Surrogate-model predictions

Within ML-r2SCAN, Mn(i) [0] in Al2O3 [R-3c] (corundum) is found to have an activation energy for migration of 2.38 eV. The nearest-neighbour configuration of N on the O sublattice and O at an interstitial site in β-Ga2O3 was studied in ML-HSE06 (remark: shallow levels aren't counted), where its transition level above valence band (+3/+2) equals 1.23 eV. Within ML-predicted HSE06, the Ga-on-Hf substitution with In occupying one Hf site as its nearest neighbour in HfZrO4 [Pc] (an ordered alloy) (remark: shallow levels aren't counted) is found to have a transition level for 0/-2 relative to the VBM of 1.18 eV. Within ML-estimated HSE06, Zn substituting for W next to the N-on-S substitution in bulk 2H-WS2 is found to have a defect-pair binding energy for N_S(-1) + Zn_W(-1) → N_S–Zn_W(-2) of -0.27 eV. The 1NN complex of one Sc atom in place of a host In atom with Sr on the In sublattice in cubic In2O3 was studied in surrogate HSE06, where its pair binding energy at total charge -1 equals 0.09 eV. Phosphorus in place of one silicon atom paired with an iron interstitial in silicon was studied in surrogate HSE06 (remark: shallow levels aren't counted), where its distance of the +1/0 level below the conduction band equals 0.02 eV. A complex of the P-on-N substitution and the Li_Al substitutional defect at nearest-neighbour separation in wurtzite AlN [P63mc] was studied in ML-predicted HSE06 (remark: shallow levels aren't counted), where its transition level below conduction band (+4/+3) equals 4.79 eV. Substitutional Ge on the Hf site immediately neighbouring the Co_i defect in hafnon, HfSiO4 was studied in ML-estimated HSE06, where its charge-conserving binding energy for Ge_Hf(-1) + Co_i(+1) → Ge_Hf–Co_i(0) equals 1.79 eV. Ga occupying one Ti site and the Fe_i defect on neighbouring sites in anatase TiO2 was studied in ML-estimated HSE06, where its binding energy of the pair in charge state +1 equals 0.47 eV. Na replacing a Si atom next to a H_i interstitial in α-quartz SiO2 [P3221] was studied in ML-estimated HSE06, where its binding energy (positive if they attract) (Na_Si(-1) + H_i(+1) → Na_Si–H_i(0)) equals 3.16 eV. Cl atom at an interstitial site in the +1 charge state in bulk 2H-MoS2 was studied in surrogate r2SCAN, where its migration barrier equals 0.58 eV. Within ML-predicted HSE06, In substituting for Ga next to one K atom in an interstitial position in zinc-blende GaAs [F-43m] is found to have a binding energy (positive if they attract) (Fermi level at the valence band's top) of 0.05 eV. Within surrogate DFT (r2SCAN), interstitial vanadium diffusion in hexagonal CSi [#186] (4H, charge state -1) is found to have a migration barrier of 2.86 eV. O-site As with an adjacent O vacancy in the -1 charge state in ZnO [P63mc] (wurtzite) was studied in surrogate r2SCAN, where its energy barrier for diffusion (excluding formation) equals 2.8 eV. W_Zn bound to a nearest-neighbour Zn vacancy, q = -2 in zinc-blende ZnSe was studied in ML-estimated r2SCAN, where its energy barrier for diffusion (excluding formation) equals 1.74 eV. Within ML-HSE06, As migration by the interstitial mechanism in Sc2O3 [Ia-3] (bixbyite, charge +1) is found to have a hopping barrier for long-range diffusion of 1.31 eV. Within estimated HSE06, titanium on the lanthanum site paired with a manganese atom at an interstitial site in rhombohedral perovskite LaAlO3 is found to have a neutral complex dissociation energy of 1.32 eV. Within estimated r2SCAN, vacancy-mediated C_O (V_O partner) with charge 0 in GeO2 (α-quartz) is found to have a diffusion barrier of 3.03 eV. Within ML-predicted HSE06, the nearest-neighbour pair of the W-on-Hf substitution and the Sr-on-Hf substitution in HfO2 [Pca21] (remark: shallow levels aren't counted) is found to have a -1/-2 transition level relative to the CBM (downward) of 2.17 eV. Within surrogate HSE06, the nearest-neighbour pair of substitutional Mg on the Ti site and the Si-on-Ti substitution in antiferrodistortive SrTiO3 is found to have a complex binding energy, Mg_Ti(0) + Si_Ti(0) → Mg_Ti–Si_Ti(0) of 0.29 eV. Within surrogate r2SCAN, the 0 state of vacancy-mediated Te_P (V_P partner) in InP (zinc-blende) is found to have an energy barrier for diffusion (excluding formation) of 2.53 eV. Within ML-estimated HSE, the complex formed by a Si atom occupying an Y lattice site and a vanadium interstitial in bixbyite Y₂O₃ is found to have an Eb (energy released on pairing) for (Si_Y–vanadiumᵢ) (q = -1) from Si_Y (q = -1) + vanadiumᵢ (q = 0) of 2.01 eV. The nearest-neighbour configuration of Nb on the Sn sublattice and one As atom in place of a host Sn atom in alpha-SnO [P4/nmm] was studied in estimated HSE06, where its binding energy of the +2 complex equals -0.12 eV. Within surrogate r2SCAN, Mo substituting Zr and migrating via a Zr vacancy carrying total charge -2 in monoclinic ZrO2 is found to have a hopping barrier for long-range diffusion of 3.08 eV.